| formula | space group | case | method | remark | result |
|---|---|---|---|---|---|
| Cu2PtO4 | No. 12 | - | ML-HSE06 | - | predicted Eg 1.91 eV |
| HfSn3(111) | No. 221 | - | ML-RPBE | - | H adsorption energy (RPBE) 0.16 eV |
| TiCoO3(310) | No. 87 | - | ML-r2SCAN | - | γ_surf 0.92 J m-2 |
| amorphous Si:H (91 at.% Si and 9 at.% H, density 1.986 g/cm³) | - | - | ML-r2SCAN+rVV10 | a learned potential made the glass | modulus of elasticity 88 GPa |
| SrZr0.25Ti0.75O3/SrHfO3 on SrTiO3(001) | - | - | an ML model of a dielectric-dependent hybrid+SOC | this method failed a lab check | conduction-band offset (SrHfO3 minus SrZr0.25Ti0.75O3) 2.19 eV |
| fcc Cu(110) on cubic GeTe(100) | - | - | ML-r2SCAN+rVV10 | this method failed a lab check | work of separation 1.80 J m-2 |
| amorphous Ga–Zr–O (21.8 at.% Ga, 15.2 at.% Zr and 63 at.% O) | - | - | ML-r2SCAN | a learned potential made the glass | εs 16.0 |
| Zn3Co2Sb2P2 | No. 4 | - | ML-PBEsol | - | intrinsic resistivity at 300 K 64 uOhm cm |
| Mg20Al3C2 | Pmmm | Mg migration by the vacancy mechanism, path: the easiest | ML-r2SCAN on a learned potential's paths | - | diffusion barrier 0.43 eV |
| SrCu3Ge2(10-10) | No. 194 | - | ML-r2SCAN | - | work function Φ 3.63 eV |
| nitrogen in gold at 750 K | - | - | ML-r2SCAN | - | free energy of grain boundary segregation -0.31 eV |
| Li3PO4 | P-43n | (100) surface, from the bulk band edges | ML-HSE06 | - | ionisation energy 7.30 eV |
| Pb3Nb/amorphous Al2O3 | - | - | ML-r2SCAN | a learned potential made the glass; this method failed a lab check | EWF 4.14 eV |
| CuInTiSe3 | No. 11 | - | ML-r2SCAN | - | compression modulus 34.9 GPa |
| amorphous Ge26As5Se37Te32 | - | - | ML-r2SCAN+rVV10 | a learned potential made the glass | ΔEf -0.06 eV/atom |
| V2Re(103) | No. 139 | - | ML-r2SCAN | - | work function Φ 4.82 eV |
| Li8Sb2O9 | P21 | O vacancy | ML-HSE06 | further charges may be stable | (0/+) defect level above the top of the valence band 2.45 eV |
| SrSnV2WO11 | P-1 | at 300 K | ML-r2SCAN | - | κL (isotopically pure) 1.60 W m⁻¹ K⁻¹ |
| orthorhombic SrZnO2(001) on tetragonal TeO2(110) | - | - | ML-r2SCAN+rVV10 | this method failed a lab check | work of separation 1.14 J m-2 |
| NiAl2O4 (nickel aluminate) | No. 7 | - | ML-r2SCAN+U | - | predicted Eg 3.47 eV |
| Cd6Te5S | No. 157 | - | ML-r2SCAN+rVV10 | - | compression modulus 44.3 GPa |
| Y2ZrGaN(112) | No. 123 | - | ML-r2SCAN | - | γ_surf 1.43 J m-2 |
| Ca6Bi2AsP | No. 14 | O_Bi center, in the growth environment that most promotes this defect | ML-r2SCAN+rVV10 with HSE06 band edges | further charges may be stable | defect formation energy E^f for a mid-gap Fermi level 2.20 eV |
| GdGa15Si2C12 | R-3m | - | ML-r2SCAN | - | E_f 0.08 eV/atom |
| rhombohedral CaCN2(01-12) on Gd2O2Se(0001) [P-3m1] | - | - | ML-r2SCAN+rVV10 with HSE06 band edges | 4f levels left out | valence-band offset (CaCN2 minus Gd2O2Se) -1.11 eV |
| Te4Au2Bi5 | No. 12 | - | ML-r2SCAN | - | Drude plasma frequency 3.71 eV |
| amorphous Si:H (88 at.% Si and 12 at.% H, density 3.125 g/cm³) | - | - | ML-r2SCAN+rVV10 | a learned potential made the glass | ΔEf 0.30 eV/atom |
| amorphous Si–Ca–Al–O (18.9 at.% Si, 16.2 at.% Ca, 4.3 at.% Al and 60.6 at.% O) | - | - | ML-r2SCAN+rVV10 | a learned potential made the glass | modulus of elasticity 74 GPa |
| bilayer CrGeBr3 | - | - | ML-r2SCAN+rVV10 | this method failed a lab check | work of separation 0.213 J m-2 |
| CsLi2Ce6Mn2Co4 | No. 5 | - | ML-r2SCAN | - | E_f 0.04 eV/atom |
| Re deposited on Si(001) | - | - | ML-r2SCAN with HSE06 band edges | this method failed a lab check | n-type barrier height 0.52 eV |
| Ca4MgNi | No. 216 | - | ML-r2SCAN | - | Drude plasma frequency 2.36 eV |